Estimates only: a machine-learned model predicted what each named method would give, and no value below is a calculation or measurement. Some random noise has been added.

Checked the ML-HSE06 pair binding energy for neutral defects (isolated defects minus complex) for the Ca_Ge-Co_Ge associate in zinc-blende Si₀.₅Ge₀.₅ (chemically ordered alloy) and got 0.7 eV.
Turning to the interface between Sn(100) and Ni2Si(210) containing boron at an areal density of 8.9 nm^-2 (remark: this method has passed no lab check, and failed one on pairs that react), the ML-r²SCAN+rVV10 relaxed work of separation (impurity left on the energetically preferred surface) amounts to about 1.5 J m⁻².
In ML-HSE06, the pair binding energy (neutral charge states, negative if unbound) associated with a vacancy left by a missing W atom next to strontium occupying one W site in monolayer WSe2 is 1.3 eV.
ML-HSE06 puts the Eb (energy cost of separating the pair) for neutral pair from neutral constituents for the Ni_Ge-Pdᵢ complex in Ge at about 1.6 eV.
In the case of C on O's site next to interstitial O in MgO (Fm-3m), the binding energy Eb for neutral pair from neutral constituents (positive if bound) from ML-HSE06 is about 2.8 eV.
Note that the ML-r²SCAN+rVV10 relaxed separation energy per unit area for Nb(110) on YB-ended YB2(11-21) with 10.4 magnesium atoms per square nanometre where the two meet (remark: this method has passed no lab check, and failed one on pairs that react) is about 2.5 J m⁻².
The value we adopt for the ML-HSE06 pair binding energy (neutral pair from neutral constituents, positive means attraction) of a nearest-neighbor Nb_i–Al_Sn pair in rutile SnO2 (P42/mnm, No. 136) is about 4.3 eV.
System: La(111) on Hf-ended SrHfO3(010) with 11.3 atoms of boron per square nanometre where the two meet (remark: this method failed a lab check: a work of adhesion's change between two substrates); functional: ML-r²SCAN+rVV10; relaxed separation energy per unit area: about 1.05 J m⁻².
In the ML-HSE06 description of nitrogen substituting for oxygen complexed with palladium substituting for hafnium in monoclinic HfO2, the E_bind (neutral pair from neutral constituents, energy released on pairing) is about 1.43 eV.
For a system consisting of one germanium atom in place of a host Si atom sitting between the Nb3Ge film and the Si(111) surface (remark: an idealized interface), the ML-r2SCAN segregation energy is about -0.12 eV.
In this work, the bulk-to-interface transfer energy (dopant energy at the best interface site minus that in the semiconductor) for interstitial palladium located at the Ge(001)/Y3Si5 (AlB2 type with ordered vacancies) boundary (remark: an idealized interface) at the ML-r2SCAN level is about -3.1 eV.
In this work, the film-substrate work of separation (including relaxation, with the impurity remaining on the surface where it is more stable) for Ru(0001) on SrF2(110) with 3.2 magnesium atoms per square nanometre where the two meet (remark: not checked against measurements) at the ML-r2SCAN level is 1.5 J m⁻².
Using ML-r2SCAN, we find that the segregation energy per atom (most stable interface position minus a position inside the semiconductor) for the a-Ga0.7La0.3O1.5/Si(001) heterointerface hosting interstitial carbon (remark: an idealized interface; a learned potential made the glass) is -0.5 eV.
Within the ML-HSE06 approximation, the binding energy (neutral defects, > 0 is attractive) for Na on Ge's site next to Zn on Ge's site in zinc-blende SiGe (F-43m, an ordered alloy) takes the value about 1.3 eV.
If you need the work of separation (relaxed, with the impurity staying on whichever surface gives the lower energy) for the Au(111)/NbN(001) interface with 1.2e15 atoms/cm² of phosphorus (remark: not checked against measurements), ML-r2SCAN gives 0.56 J m⁻².
